Machine-learning estimates for real and hypothetical materials

According to ML-r2SCAN meta-GGA, tetragonal Ag2Cu2MnTi2 (I4/mmm, No. 139) has a largest site-resolved magnetic moment of 2.22 Bohr magnetons.
At the ML-r²SCAN+U level, triclinic Mo3Mg2O8 (P-1, No. 2) shows a largest site-resolved magnetic moment of 1.01 Bohr magnetons.
At the ML-r2SCAN meta-GGA level, rhombohedral Fe3Hf7 (R-3m, No. 166) shows a largest site-resolved magnetic moment of 1.49 Bohr magnetons.
According to ML-r²SCAN+U, triclinic BiCuO2F (P-1, No. 2) has a largest site-resolved magnetic moment of 0.68 Bohr magnetons.
According to ML-r2SCAN meta-GGA, Cu8Co3MnMo2Re2N14 (P1) has a largest site-resolved magnetic moment of 3.00 Bohr magnetons.
According to ML-r2SCAN meta-GGA, tetragonal U2HfO4 (P42/mbc, No. 135) has a largest site-resolved magnetic moment of 1.97 Bohr magnetons.
At the ML-r2SCAN meta-GGA level, orthorhombic IrPt2Co4Cr (Amm2, No. 38) shows a largest site-resolved magnetic moment of 2.50 Bohr magnetons.
According to ML-r2SCAN meta-GGA, trigonal IrSn7Sc10LuO21 (P3m1, No. 156) has a largest site-resolved magnetic moment of 0.301 Bohr magnetons.
At the ML-r²SCAN+rVV10 level, hexagonal SnFeZr (P-62m, No. 189) shows a largest site-resolved magnetic moment of 2.32 Bohr magnetons.
According to ML-r2SCAN meta-GGA, hexagonal Au9Ir2Co7Al13 (P63mc, No. 186) has a largest site-resolved magnetic moment of 1.25 Bohr magnetons.
According to ML-r2SCAN meta-GGA, Bi7Ru16AsGa48 (Cm) has a largest site-resolved magnetic moment of 0.239 Bohr magnetons.
According to ML-r2SCAN meta-GGA, orthorhombic Mn3PbMgBa2O10 (Cmc21, No. 36) has a largest site-resolved magnetic moment of 2.81 Bohr magnetons.
According to ML-r2SCAN meta-GGA, CrV16Si7O56 (R-3) has a largest site-resolved magnetic moment of 1.73 Bohr magnetons.
According to ML-r2SCAN meta-GGA, orthorhombic AlFeCa (Imma, No. 74) has a largest site-resolved magnetic moment of 2.76 Bohr magnetons.
At the ML-r²SCAN+U level, Mn2FeAsO6 (P1) shows a largest site-resolved magnetic moment of 4.2 Bohr magnetons.
According to ML-r²SCAN+U, K2Cr3SbO8 (P63mc) has a largest site-resolved magnetic moment of 2.46 Bohr magnetons.
According to ML-r2SCAN meta-GGA, monoclinic MnW2TaN2 (Pc, No. 7) has a largest site-resolved magnetic moment of 2.94 Bohr magnetons.
At the ML-r2SCAN meta-GGA level, trigonal Ru4Ti3Si4 (P-31m, No. 162) shows a largest site-resolved magnetic moment of 0.349 Bohr magnetons.
At the ML-r²SCAN+rVV10 level, trigonal Mn6CaBa2P6 (P-3m1, No. 164) shows a largest site-resolved magnetic moment of 3.84 Bohr magnetons.
According to ML-r²SCAN+U, tetragonal SnMn2O6 (P42/mnm, No. 136) has a largest site-resolved magnetic moment of 2.60 Bohr magnetons.
At the ML-r²SCAN+U+rVV10 level, orthorhombic MoBi2O4 (Cmcm, No. 63) shows a largest site-resolved magnetic moment of 1.40 Bohr magnetons.
According to ML-r²SCAN+U, monoclinic FeNbSr2Ba2O8 (Cc, No. 9) has a largest site-resolved magnetic moment of 3.83 Bohr magnetons.
According to ML-r2SCAN meta-GGA, Mg4MnIn3O12 (P-1) has a largest site-resolved magnetic moment of 2.59 Bohr magnetons.
At the ML-r²SCAN+rVV10 level, triclinic NbCu2O4 (P-1, No. 2) shows a largest site-resolved magnetic moment of 0.59 Bohr magnetons.